Estimated by a model fitted to DFT

| crystal | theory | remark | ideal work of separation [J/m2] |
|---|---|---|---|
| body-centered cubic Nb (100)/tetragonal Ba2ZrO4 (001) stack | estimated r2SCAN+rVV10 | this method failed a lab check: work of separation | 1.27 |
| face-centered cubic Au (111)/WC-type ZrTe (10-10) stack | estimated r2SCAN+rVV10 | - | 0.9 |
| high-temperature BaGeO3 (001)/rock-salt NiO (100) stack | estimated r2SCAN+rVV10 | - | 0.92 |
| P4/mmm CuAu(101) on Pm-3m SrHg(110) | estimated r2SCAN+rVV10 | - | 2.07 |